These notes report only estimates from a machine-learned model of what the named methods would give, not calculations or measurements. Some random noise has been added.

Density functional theory with estimated r2SCAN+rVV10 puts the work of separation (relaxed, with the impurity staying on whichever surface gives the lower energy) for the Ir(111)-on-K2NiF4-type Sr2TiO4(001) interface carrying 7.3e14 atoms/cm² of O (remark: this method failed a lab check: a work of adhesion's change between two substrates) at 0.8 J/m2.
According to estimated r2SCAN, the relaxed work of adhesion for NiAl(110) on MgF2(110) (rutile structure) with an amount of Ti equivalent to 0.29 ML where the two meet (remark: not checked against measurements) equals 0.8 J/m².
This section concerns X1 oxyorthosilicate-type La2SiO5(-101) coated with In(101), with N impurities at 5.5e14 cm⁻² at the boundary (remark: not checked against measurements), whose relaxed work of separation (cost per unit area of detaching the film, with the impurity on the more favourable face) in estimated r2SCAN is about 0.6 J/m2.
With exchange and correlation described by estimated r2SCAN, the work of separation (relaxed separated slabs minus the joined interface, per unit area, with the impurity on its preferred side) for the interface between Fe(110) and caesium chloride-type RuSi(110) containing F at a dose of 2.8e14 cm^-2 (remark: not checked against measurements) is 3.0 J/m².
